an Ir₂P/AlGaAs₂(110) stack was studied in ML-DFT-r2SCAN, where its interfacial energy γ equals 0.77 J m-2.
Within ML-r²SCAN+rVV10, orthorhombic Ba₂InAsTe₅ (space group Pnma, orthorhombic) is found to have a hole effective mass mh* of 1.31 m_0.
Within ML-DFT-r2SCAN, the (150) face of orthorhombic AgCa₂As₂N₅ (space group C222₁, orthorhombic) is found to have a VBM depth below vacuum of 4.35 eV.
orthorhombic CsCoP (space group Immm, orthorhombic) was studied in ML-HSEsol, where its E_form equals -0.43 eV per atom.
Within ML-r²SCAN+rVV10, triclinic C₂₄H₃₈N₈O₈ (space group P1̄, triclinic) is found to have an estimated band-gap energy of 3.02 eV.
the junction between In₀.₅₆₂₅Ga₀.₄₃₇₅P and Hg₀.₀₆₂₅Mg₀.₉₃₇₅S, strained to GaAs (001) was studied in ML-HSE06 + SOC (remark: this method failed a lab check), where its VBO (In₀.₅₆₂₅Ga₀.₄₃₇₅P − Hg₀.₀₆₂₅Mg₀.₉₃₇₅S) equals 1.76 eV.
an YSn₃/β-Ga₂O₃(2̄01) stack was studied in ML-r²SCAN with HSE06 band edges (remark: this method failed a lab check), where its n-type Schottky barrier equals 0.00 eV.
Nb3Pb on GaAs(001) was studied in ML-DFT-r2SCAN, where its interfacial energy γ equals 0.39 J m-2.